Crystal	Space group	Case	Theory	Remark	Result
monolayer MoS₂ in contact with PtTe₂	-	-	ML-r2SCAN+rVV10	-	unrelaxed separation energy per unit area 0.3 J m⁻²
Sb₆Pt₂Cu	P6/mmm	-	ML-r²SCAN	-	E_f -0.2 eV atom⁻¹
calcium indium phosphide CaIn₂P₂	I4₁/a	-	ML-r²SCAN	-	Tr(κL)/3 of the isotopically pure material at 300 K (BTE, r2SCAN functional) 3.0 W/mK
film of crystalline Ru₃W on a-ZrO₂, interfacial oxygen 2 nm⁻²	-	-	ML-r²SCAN	a learned potential made the glass; this method failed a lab check	gate electrode EWF 4.4 eV
orthorhombic ZrPtGe(101) on a perovskite SrBiO₃(010) substrate	-	-	ML-r2SCAN+rVV10 with HSE06 band edges	this method failed a lab check	n-type Schottky barrier -0.1 eV
potassium silver titanium sulfide K₂Ag₂TiS₄	I4/mcm	-	ML-r2SCANh	-	estimated band gap Eg 2.4 eV
rubidium potassium neptunium oxide RbK₂NpO₅	Immm	neutral neptunium vacancy, Np-rich	ML-r²SCAN	-	formation energy E_f 13.8 eV
PtSi on 3C-SiC(110)	-	-	ML-r2SCAN with HSE06 band edges	this method failed a lab check	n-type Schottky barrier 0.6 eV
Hg₅Se₄S	Imm2	(010) surface	ML-r2SCAN+rVV10	-	surface formation energy 0.3 J m⁻²
TiSi₂/AlSb(110)	-	-	ML-r²SCAN	-	γ_int 1.3 J m⁻²
RaCa4Te5	C2/m	-	ML-r2SCAN+rVV10	without LO-TO splitting	ω_max(Γ) 197 1/cm
I4/mmm In(110) on I41/a CaWO4(001)	-	-	ML-r2SCAN+rVV10 with HSE06 band edges	this method failed a lab check	n-type Schottky barrier 0.9 eV
BaGeSe2	Pmc21	-	ML-r2SCAN+rVV10	-	electron effective mass m* 0.4 m₀
Co-B-N glass (19 at.% B and 15 at.% N, balance Co)	-	-	ML-r²SCAN	a learned potential made the glass; the modulus is about 15% above a fully relaxed glass's	modulus of elasticity 181 GPa
molybdenum scandium germanide Mo₂ScGe₂	Immm	-	ML-r²SCAN	-	bare plasma frequency ωpl 3.5 eV
Ge3Sn2O10	Cmm2	(100) surface, from the bulk band edges	ML-r²SCAN	-	ionization potential 8.2 eV
calcium niobium oxide CaNb₂O₆	Pc	-	ML-HSE06, on the structure from r2SCAN+U	-	electronic contribution to the dielectric constant 4.7
Te-S-Ge-Se glass (28 at.% S, 26 at.% Ge and 11 at.% Se, balance Te)	-	-	ML-r²SCAN	a learned potential made the glass	zero-frequency dielectric constant 13
film of crystalline Ru₃AlN₄ on a-Al₂O₃, interfacial oxygen 4.5 nm⁻²	-	-	ML-r²SCAN	a learned potential made the glass; this method failed a lab check	gate electrode EWF 5.2 eV
γ′-Cu₃Al(021) on an α-AlAsO₄(011̄2) substrate, lattice match 3	-	-	ML-r2SCAN+rVV10 with HSE06 band edges	this method failed a lab check	n-type Schottky barrier 1.6 eV
strontium magnesium mercury telluride SrMg₈Hg₃Te₁₂	P1	(010) surface	ML-r²SCAN	-	surface formation energy 0.3 J m⁻²
Th₂SbAs₃O₁₄	P3̄m1	(0001) surface	ML-r²SCAN	-	surface formation energy 0.8 J m⁻²
RbLiY2Tl2S8	P-1	at 300 K	ML-r²SCAN	-	isotopically pure κph 0.9 W/mK
Rb2AgAsS4	Fddd	(011) surface, from the bulk band edges	ML-r2SCAN+rVV10	-	ionization potential 4.5 eV